We used a machine-learned model to estimate what the named method would give for every value below; these are not calculations or measurements. Some random noise has been added.

For the defect-defect binding energy of germanium with substitutional Ba sitting right next to a single Co atom replacing Ge (remark: all defects neutral), ML-estimated HSE06 yields 1.1 eV.
With ML-estimated r2SCAN, the interfacial work of separation (both surfaces relaxed, impurity retained by the one that binds it more strongly) for an overlayer of Cu3Au(111) on rock salt-type MgO(001) with 6.1 atoms/nm² of N at the buried interface (remark: not checked against measurements) is 0.18 J/m².
Within ML-estimated r2SCAN, the bulk-to-interface segregation energy for Sb on the Si sublattice sitting between the PdGa film and the Si(110) surface (remark: an idealized interface) comes to -1.2 eV.
Note that the ML-estimated r2SCAN bulk-to-interface segregation energy for a substitutional Al atom sitting between the amorphous Zr0.9Al0.1O1.95 film and the Si(001) surface (remark: an idealized interface; a learned potential made the glass) is -0.44 eV.
For the pair binding strength (energy by which the neutral pair lies below its separate neutral constituents) for the 1NN complex of Bi occupying one Si site with interstitial Al in β-Si3N4, the ML-estimated HSE06 value is 5.6 eV.
Next is the Ag(111)/baddeleyite-type HfO2(111) interface after the addition of a sheet density of 8.2e14 F atoms per cm² (remark: not checked against measurements), where ML-estimated r2SCAN puts the relaxed adhesion energy (work per area to split the interface, minimized over which surface keeps the impurity) at 1.33 J/m².
In the case of the interface between Sb(0001) and ilmenite-type MgTiO3(10-14) containing H at 10.0 atoms per nm² (remark: this method failed a lab check: a work of adhesion's change between two substrates), the work of separation after relaxation from ML-estimated r2SCAN+rVV10 is 0.4 J/m².
The ML-estimated r2SCAN number for the separation energy per unit area (after relaxation, impurity kept on the side that minimizes the energy) of an overlayer of TiN(001) on Fe2P-type Pd2Si(11-21) with B at 0.58 monolayer coverage at the buried interface (remark: not checked against measurements) is 1.76 J/m2.
Next is Ni at a site normally held by Ga paired with N substituting for P at nearest-neighbour distance in GaP, where ML-estimated HSE06 puts the neutral binding energy (referenced to the two isolated neutral defects, positive if pairing is favoured) at 0.04 eV.
Method: ML-estimated HSE06; property: overall cluster binding energy (all species neutral, positive when more stable than the fully separated parts); structure: a vacancy decorated with one B and two Sn on adjacent substitutional sites in germanium; value: 1.4 eV.
We report the ML-estimated HSE06 defect-defect binding energy for a defect pair in Ge (Fd-3m) with B occupying one Ge site next to Al at an interstitial site (remark: all defects neutral) as about 1.36 eV.
For a system consisting of C occupying one Si site at an interface site in the HfGe (FeB type)/Si(111) stack (remark: an idealized interface), the ML-estimated r2SCAN segregation energy (best interface site versus semiconductor bulk, negative values favour pile-up) is -1.7 eV.
